Output of a DFT surrogate for real and hypothetical materials

Formula & Symmetry & Case & Functional & Remark & Formation energy with Fermi level in mid gap [eV] \\
\hline
Ag2BeSnS4 & I-4 & In_{Sn}, in the growth that favours it most & ML-r2SCAN with HSE06 band edges & further charges may be stable & 0.30 \\
GaAlP2 & R3m & Vac_{P}, in the growth that favours it most & ML-r2SCAN with HSE06 band edges & further charges may be stable & 2.86 \\
Cu2GaAlSe2S2 & C2 & N_{S}, in the growth that favours it most & ML-r2SCAN with HSE06 band edges & further charges may be stable & 1.71 \\
Mg2CdZnSe4 & I-42m & F_{Se}, in the growth that favours it most & ML-r2SCAN+rVV10 with HSE06 band edges & further charges may be stable & 1.29 \\